A fitted model's guesses for known or invented materials

Compound & Symmetry & System & Functional & Remark & Result \\
\hline
EuTmCuS3 & Cmcm & - & ML-PBEsol+U & - & low-frequency dielectric constant 15.8 \\
Pnma PrScO3(101) on F-43m LiZnP(110) & - & - & ML-r²SCAN+rVV10 with HSE06 band edges & 4f levels left out & valence-band edge of PrScO3 above that of LiZnP -2.91 eV \\
AlTaTc2 & Fm-3m & (221) facet & ML-DFT-r2SCAN & - & vacuum work function 4.35 eV \\
Cd2GeO4 & Pnma & (301) surface & ML-DFT-r2SCAN & - & surface energy σ 0.91 J/m^2 \\